* LaHTe (P-6m2): ML-DFT-r2SCAN elastic constant C44 45.1 GPa
* SrSc12O19 (P1): ML-r2SCAN+U elastic constant C44 72.8 GPa
* Ca2CoSi2 (Cmmm): ML-DFT-r2SCAN elastic constant C44 50.1 GPa
* La3AlSn (C2/m): ML-DFT-r2SCAN elastic constant C44 31.1 GPa
* Ca2Pd2Al (C2/c): ML-DFT-r2SCAN elastic constant C44 29.5 GPa
* SrPd2GaAl (P4/nmm): ML-DFT-r2SCAN elastic constant C44 32.6 GPa
* DyRuAsB (P4/nmm): ML-DFT-r2SCAN elastic constant C44 47.4 GPa
* CoNiMo2O10 (P4): ML-r2SCAN+U+rVV10 and HSE06 elastic constant C44 20.2 GPa
* ScV3O9 (C2/c): ML-DFT-r2SCAN elastic constant C44 25.1 GPa
* Hf4Sc4In3Cu4Si4 (Immm): ML-DFT-r2SCAN elastic constant C44 71.6 GPa
* Ba2Mg3Pt2Zn (Cm): ML-DFT-r2SCAN elastic constant C44 24.9 GPa
* LaNiP (P6_3/mmc): ML-DFT-r2SCAN elastic constant C44 54.1 GPa
* Ce3NdMnCr3Ge10 (P6_3/mmc): ML-DFT-r2SCAN elastic constant C44 52.8 GPa
* Ba2OF2 (P4_2/nmc): ML-DFT-r2SCAN elastic constant C44 18.0 GPa
* As2TeO2 (C2/m): ML-r2SCAN+rVV10 elastic constant C44 17.3 GPa
* Ni6Ti2C (Fm-3m): ML-DFT-r2SCAN elastic constant C44 72.4 GPa
* BaSrMgAs2 (Cmc2_1): ML-r2SCAN+rVV10 and r2SCAN elastic constant C44 21.8 GPa
* RhNiPt2 (R3m): ML-DFT-r2SCAN elastic constant C44 79.8 GPa
* BaCaTi4Sb4 (P4/mmm): ML-DFT-r2SCAN elastic constant C44 25.1 GPa
* Zr6AlAgBi (Fmmm): ML-DFT-r2SCAN elastic constant C44 52.2 GPa
* SrPbPtSi2 (I-4m2): ML-DFT-r2SCAN elastic constant C44 39.5 GPa
* V5Ru2C5 (C2/m): ML-DFT-r2SCAN elastic constant C44 161.3 GPa
* InGe5 (Fmmm): ML-DFT-r2SCAN elastic constant C44 30.7 GPa
* Ru4FeGa5 (P4/mmm): ML-DFT-r2SCAN elastic constant C44 111.5 GPa
* NaSc3In2TeSe6O (Cc): ML-DFT-r2SCAN elastic constant C44 17.8 GPa
* Y4Ga6Pd7Pt3 (Amm2): ML-DFT-r2SCAN elastic constant C44 44.6 GPa
* CH4O7As2Pu (P-1): ML-r2SCAN+rVV10 elastic constant C44 21.0 GPa
* YNi2Te3 (P21/m): ML-DFT-r2SCAN elastic constant C44 20.3 GPa
* Sr3BN3 (Cmcm): ML-DFT-r2SCAN elastic constant C44 13.5 GPa
* Sr2ScVO6 (P1): ML-DFT-r2SCAN elastic constant C44 72.3 GPa
* Ca3PdCu2Al3 (P-62m): ML-DFT-r2SCAN elastic constant C44 38.9 GPa
* Ti3NiPt2ZnAl2 (Amm2): ML-DFT-r2SCAN elastic constant C44 76.7 GPa